Machine-learned estimates follow: all values approximate what the named method would give, and none is a calculation or measurement. Some random noise has been added.

[surrogate r2SCAN] The impurity-modified work of separation for Cu(001) on TiSi-ended Ti5Si3(0001) (Mn5Si3 structure) with an amount of S equivalent to 0.33 ML trapped beneath the film (remark: not checked against measurements) is 1.14 J/m².
Evaluating the interfacial work of separation for Pd(111) bonded to ZrO2(111) (baddeleyite structure) with H at 5.1 atoms per nm² in between (remark: this method failed a lab check: a work of adhesion's change between two substrates) with surrogate r2SCAN+rVV10 gives 1.0 J/m².
Using surrogate r2SCAN, we find that the work of separation (relaxed separated slabs minus the joined interface, per unit area, with the impurity on its preferred side) for the Zr(0001)/Hf-ended HfB2(0001) (aluminium diboride structure) boundary decorated with an amount of Mg equivalent to 0.14 ML (remark: not checked against measurements) is 3.35 J/m2.
[surrogate r2SCAN] The interfacial work of separation for Zr-ended aluminium diboride-type ZrB2(0001) covered first with N at a coverage of 0.50 ML and then with Ce(001) (remark: not checked against measurements) is 2.9 J/m2.
If you need the film-substrate work of separation (including relaxation, with the impurity remaining on the surface where it is more stable) for Bi(0001) on Mo-ended SrMoO3(001) (cubic perovskite structure) with 7.3e14 C atoms per square centimetre between them (remark: not checked against measurements), surrogate r2SCAN gives about 0.4 J/m².
At the surrogate r2SCAN+rVV10 level, the relaxed work of separation (impurity left on the energetically preferred surface) for the Rh(001)/quartz-type SiO2(0001) junction incorporating 2.9e14 atoms/cm² of O (remark: this method failed a lab check: a work of adhesion's change between two substrates) is 0.31 J/m².
Result for Ru(0001) on O-ended delafossite-type PdCoO2(0001) with B at a dose of 4.2e14 cm^-2 between them (remark: this method has passed no lab check, and failed one on pairs that react), surrogate r2SCAN+rVV10 level, relaxed film-substrate work of separation: 3.7 J/m².
The surrogate r2SCAN+rVV10 value of the film-substrate work of separation (including relaxation, with the impurity remaining on the surface where it is more stable) for the Pt3Sn(111)/O-ended PdCoO2(0001) (delafossite structure) junction incorporating 0.33 ML of B (remark: this method has passed no lab check, and failed one on pairs that react) is about 3.1 J/m2.
With exchange and correlation described by surrogate r2SCAN+rVV10, the relaxed film-substrate work of separation for the Sb(0001)/Ta2O5(100) (B-type pentoxide structure) interface after the addition of O at an areal density of 2.8 nm^-2 (remark: this method failed a lab check: a work of adhesion's change between two substrates) is 0.8 J/m2.
With the surrogate r2SCAN+rVV10 functional, the relaxed work of separation (impurity left on the energetically preferred surface) for the Sn(100)/FeB-type HfSi(210) stack with 3.8 atoms/nm² of H between the layers (remark: this method has passed no lab check, and failed one on pairs that react) works out to about 1.1 J/m².
Here the impurity-modified work of separation for the CuZn(110)-on-Ni2B(101) (CuAl2 structure) interface carrying H impurities at 1.2e15 cm⁻² (remark: this method has passed no lab check, and failed one on pairs that react) is given by surrogate r2SCAN+rVV10 as 2.1 J/m2.
